All values below are estimates from a machine-learned model of what the named method would give, not calculations or measurements. Some random noise has been added.

Property: interface segregation energy (referenced to the dopant inside the semiconductor, negative if the best interface site attracts it); system: the Pt_i defect located at the Si(110)/La (fcc) boundary (remark: an idealized interface); ML-r2SCAN value: -3.10 eV.
For an interstitial Hf atom at the junction of Al (fcc) and Ge(001) (remark: an idealized interface), the minimum segregation energy (interface minus semiconductor interior, at the most favourable site) at the ML-r2SCAN level of theory is -2.9 eV.
Estimated dopant segregation energy (positive if the dopant prefers the semiconductor interior to every interface site) for Zr at an interstitial site at the Pt2Sn3/Si(001) interface (remark: an idealized interface) (ML-r2SCAN): -3.0 eV.
In this work, the dopant segregation energy for an extra S atom between lattice sites at the junction of ZrSi2 and Ge(111) (remark: an idealized interface) at the ML-r2SCAN level is about -2.1 eV.
Result for the Ni interstitial at the interface of amorphous Hf0.6Mg0.4O1.6 on Si(001) (remark: an idealized interface; a learned potential made the glass), ML-r2SCAN level, bulk-to-interface segregation energy: 0.08 eV.
The ML-r2SCAN number for the interface segregation energy (lowest-energy interface site minus semiconductor bulk site) of the Sn-on-Si substitution in the interfacial region of ErSi (CrB type)/Si(110) (remark: an idealized interface) is 0.24 eV.
The entry for an interstitial Nb atom at the boundary between Si(001) and a film of TaPt2 (relaxed from COD 1523693) (remark: an idealized interface) records the ML-r2SCAN dopant segregation energy as about -1.53 eV.
With the ML-r2SCAN functional, the interface segregation energy for Bi substituting for Si at the interface that Si(001) forms with NbCo2Ga (remark: an idealized interface) works out to about -2.0 eV.
With exchange and correlation described by ML-r2SCAN, the segregation energy (energy change on moving the dopant from inside the semiconductor to its most stable interface site) for Se on the Si sublattice at the buried interface of AuCu-covered Si(001) (remark: an idealized interface) is about -1.83 eV.
For an interstitial Na atom at the interface of SiGe(001) with an overlayer of ScCo (relaxed from COD 1523971) (remark: an idealized interface), the interface segregation energy expected from ML-r2SCAN is -1.39 eV.
The predicted bulk-to-interface transfer energy (dopant energy at the best interface site minus that in the semiconductor) for one Pt atom in an interstitial position at the plane of contact between amorphous SiO2 and Si(001) (remark: an idealized interface; a learned potential made the glass), using ML-r2SCAN, is about -0.8 eV.
The entry for S on a host lattice site at the interface of Si(110) with an overlayer of Cu (remark: an idealized interface) records the ML-r2SCAN segregation energy as about -2.00 eV.
For substitutional Te on the Si site sitting between the WP2 film and the Si(111) surface (remark: an idealized interface), the ML-r2SCAN solute segregation energy (energy with the dopant at its preferred interface site less that with it in the semiconductor) is about -1.19 eV.
